Surrogate-model predictions

Formula, Method, Remark, Interfacial work of separation [J/m2]
TlInSe2(100)/La3TaO7(110), ML-estimated r2SCAN+rVV10, -, 0.57
Cu(111) on ZrSi(111), ML-estimated r2SCAN+rVV10, "this method has passed no lab check, and failed one on pairs that react", 2.83
InN(11-20)/BaZnF4(010), ML-estimated r2SCAN+rVV10, -, 0.55
Nb(110)/Ag2BaSnS4(100), ML-estimated r2SCAN+rVV10, this method failed a lab check: work of separation, 2.59
ZnSe2(100)/MgH2(110), ML-estimated r2SCAN+rVV10, -, 0.53
HfSiO4(110)/KAuO2(010), ML-estimated r2SCAN+rVV10, -, 0.32
Fm-3m DyH2(110) on P-6m2 MoC(11-20), ML-estimated r2SCAN+rVV10, -, 2.87
Zn(0001) on Ti2N(110), ML-estimated r2SCAN+rVV10, "this method has passed no lab check, and failed one on pairs that react", 2.77
SrTiO3(100)/CdCl2(0001), ML-estimated r2SCAN+rVV10, -, 0.36
Nb2GaC(0001)/LaH2(110), ML-estimated r2SCAN+rVV10, -, 1.96
FeNi3(111)/GaSb(100), ML-estimated r2SCAN+rVV10, this method failed a lab check: work of separation, 2.3
Cu3Au(111) on β-gallia-structured Al2O3(100), ML-estimated r2SCAN+rVV10, this method failed a lab check: a work of adhesion's change between two substrates, 0.61
Im-3m W(110) on P4/mbm Nb3Si2(100), ML-estimated r2SCAN+rVV10, -, 4.41
Cmcm YGe3(010) on Pm-3n Mo3Ge(100), ML-estimated r2SCAN+rVV10, -, 3.55
SrHg(100)/Al(110), ML-estimated r2SCAN+rVV10, -, 1.73
Ni3B(010)/Ni(110), ML-estimated r2SCAN+rVV10, -, 4.64
Au(001) on B-terminated ScB2(0001), ML-estimated r2SCAN+rVV10, "this method has passed no lab check, and failed one on pairs that react", 3.07
PdGa(100)/Mo2GaC(0001), ML-estimated r2SCAN+rVV10, -, 3.79
LiI(110)/Zn2V2O7(110), ML-estimated r2SCAN+rVV10, -, 0.57
TaN(10-10) [P-62m]/YZn(100), ML-estimated r2SCAN+rVV10, -, 3.89
Ti3Ge(101)/SrTl(111), ML-estimated r2SCAN+rVV10, -, 1.9
AuSn(10-11)/Au(100), ML-estimated r2SCAN+rVV10, -, 1.9
hexagonal MoTe2(0001)/BaCO3(001), ML-estimated r2SCAN+rVV10, -, 0.27
Zr3GeO8(001)/ZnO2H2(001), ML-estimated r2SCAN+rVV10, -, 1.61
NbTe4(100)/MoC(11-20), ML-estimated r2SCAN+rVV10, -, 1.45
MoSi2(110)/Cr3C2(001), ML-estimated r2SCAN+rVV10, -, 4.4
In(110)/BaNiO3(11-20), ML-estimated r2SCAN+rVV10, this method failed a lab check: work of separation, 1.43
CaCl2(110)/K2S(110), ML-estimated r2SCAN+rVV10, -, 0.47
HoAs(100)/BaMoO3(100), ML-estimated r2SCAN+rVV10, -, 2.58
NbP(001)/monoclinic BiVO4(010), ML-estimated r2SCAN+rVV10, this method failed a lab check: work of separation, 2.76
RbF(100)/BaSnO3(110), ML-estimated r2SCAN+rVV10, -, 0.46
Mo3Ge(100)/ScSe(100), ML-estimated r2SCAN+rVV10, -, 1.98